Properties predicted by machine learning for known or invented materials

[ML-r²SCAN] Ti2NbRu3 in P4/mmm: bulk modulus = 238 GPa
[ML-r²SCAN] MgPbSe2 in R-3m: bulk modulus = 58 GPa
[ML-r²SCAN+rVV10] BaBiP in P21/m: bulk modulus = 35 GPa
[ML-r²SCAN] Zr6AlGe in P4/mmm: bulk modulus = 107 GPa
[ML-r²SCAN] Ca3Ga2Si3O12 in Ia-3d: bulk modulus = 165 GPa
[ML-r²SCAN] La6Mn5Ag in Cmmm: bulk modulus = 41 GPa
[ML-r²SCAN] TlCo2In2 in I4/mmm: bulk modulus = 68 GPa
[ML-r²SCAN] HfNi2Al in I-4m2: bulk modulus = 168 GPa
[ML-r²SCAN] Tb2PdO2 in P-43n: bulk modulus = 110 GPa
[ML-r²SCAN+U] Ge2V2O7 in C2/m: bulk modulus = 154 GPa
[ML-r²SCAN] Hf3Zn2Al in P4/mmm: bulk modulus = 119 GPa
[ML-r²SCAN] Ca2SmCu2GaO7 in Ima2: bulk modulus = 129 GPa
[ML-r²SCAN] HfTaZn in P4/nmm: bulk modulus = 140 GPa
[ML-r²SCAN] K4AlZnSe8 in Fd-3m: bulk modulus = 28 GPa
[ML-r²SCAN] Sr6ZrO8 in Fm-3m: bulk modulus = 93 GPa
[ML-r²SCAN+rVV10] Nb5Bi4 in I-4m2: bulk modulus = 76 GPa